Estimates, from a fitted model

Columns: ML-estimated band gap [eV]; ML-estimated highest Γ-point phonon frequency [THz]
FFeS: 1.8 15.0
Cd$_2$S$_4$Ti: 1.7 12.3
In0.25Fe0.75Br3: 2.0 8.83
CaAl6Ge3C4: 1.1 20.6
CuO$_{10}$S$_3$: 3.2 43.2
AuH$_6$Hf$_3$IOP$_2$: 1.7 55.3
Ca$_{0.2}$Sr$_{1.8}$ReCrO$_6$: 0.18 23.4
Eu6Mg3Co2As8: 0.65 8.28
CuIn$_{0.4}$Ga$_{0.6}$Te$_2$: 1.2 6.13
tetragonal AlNbO$_6$Sr [P4$_2$nm, No. 102]: 3.6 27.4
Sb$_{0.6}$Bi$_{0.4}$SeI: 1.5 6.27
Cs$_2$K$_{0.1}$Ag$_{0.9}$AuCl$_6$: 1.7 10.2
CsZr$_{0.42}$W$_{1.58}$O$_6$: 3.5 29.7
CeTaZn4Si2O12: 4.3 31.1
Cs$_{0.45}$Rb$_{1.55}$TeBr$_6$: 2.1 6.07
In$_3$As$_{2.33}$Sb$_{0.67}$: 0.21 6.52